Estimated by a model fitted to DFT

We ran surrogate HSE06 on the Ga_N-Ge_Si complex in β-Si3N4 (remark: shallow levels aren't counted) and found that its +2/+1 ionization level above the VBM is 1.22 eV.

We ran surrogate HSE06 on a complex of Ag on the Al site and a Sb_Al substitution in wurtzite AlN (P63mc) and found that its energy gain upon Ag_Al(-2) + Sb_Al(0) → Ag_Al–Sb_Al(-2) is 0.37 eV.

When Cr_Si with a neighbouring V_Si in CoSi2 (Fm-3m) (fluorite-type) is calculated with ML-r2SCAN, the migration barrier is 1.81 eV.

When substitutional Ni on the Ga sublattice diffusing with a Ga vacancy carrying total charge 0 in zinc-blende GaSb is calculated with surrogate HSE06, the migration barrier is 1.51 eV.

We ran surrogate HSE06 on a vacant Ti site beside a vacancy on the Ti site in anatase TiO2 and found that its pair binding energy at total charge -8 is -0.94 eV.

When a single La atom replacing Hf and B substituting for Hf on neighbouring sites in Hf0.5Zr0.5O2 in hafnia's polar orthorhombic form, with Hf and Zr in alternate (001) planes is calculated with ML-HSE06, the neutral complex dissociation energy is 1.6 eV.

When Sc on interstitial sites carrying total charge +1 in zinc-blende ZnTe is calculated with surrogate r2SCAN, the diffusion barrier is 1.21 eV.

We ran ML-HSE06 on the F_As-Cu_i pair in cubic GaAs and found that its binding energy (positive if they attract) (F_As(0) + Cu_i(+1) → F_As–Cu_i(+1)) is 0.83 eV.

When a nearest-neighbor pair of substitutional P on the Zr sublattice and an Al atom occupying a Zr site in monoclinic ZrO2 (P21/c) is calculated with estimated HSE06 (remark: shallow levels aren't counted), the ε(+3/+2) above the valence band maximum is 0.16 eV.

We ran ML-estimated HSE06 on the nearest-neighbour configuration of an extra Cu atom between lattice sites and one C atom in an interstitial position in monoclinic HfO2 (remark: shallow levels aren't counted) and found that its +5/+3 level, VBM-referenced is 2.6 eV.

When Fe_i in the 0 charge state in rhombohedral LaAlO3 is calculated with ML-estimated r2SCAN, the diffusion barrier is 1.33 eV.

When a Cl_i interstitial paired with an O atom at an interstitial site in 4H-SiC is calculated with ML-predicted HSE06, the binding energy for all-neutral constituents is 1.21 eV.

When the 1NN complex of a single Cu atom replacing Ga with S at a site normally held by N in alpha-GaN is calculated with ML-estimated HSE06, the binding energy of the -1 complex is 1.6 eV.

We ran ML-predicted HSE06 on In on La's site next to N on O's site in A-type La2O3 and found that its binding energy with pair and constituents neutral is 0.28 eV.

When C on O's site next to La on Y's site in cubic Y2O3 (Ia-3) is calculated with ML-HSE06, the binding energy in the neutral charge state is 0.32 eV.

We ran ML-predicted HSE06 on the B_N-Mn_B complex in h-BN (P63/mmc) (remark: shallow levels aren't counted) and found that its ε(-2/-3) − E_V is 5.47 eV.